NiAu<sub>3</sub>O<sub>6</sub> (space group P3<sub>1</sub>21) was studied in ML-r2SCAN+U and HSE06, where its optical permittivity ε<sub>opt</sub> equals 6.5.
C<sub>14</sub>H<sub>12</sub>S<sub>6</sub> (space group C2/c) was studied in ML-HSE06 hybrid DFT, where its optical permittivity ε<sub>opt</sub> equals 3.6.
Within ML-HSE06 hybrid DFT, V<sub>3</sub>NiMo<sub>9</sub>O<sub>26</sub> (space group P1) is found to have an optical permittivity ε<sub>opt</sub> of 7.1.
Within ML-r2SCAN meta-GGA, As<sub>2</sub>O<sub>9</sub> (space group R32) is found to have a high-frequency dielectric constant ε<sub>∞</sub> (r2SCAN) of 2.8.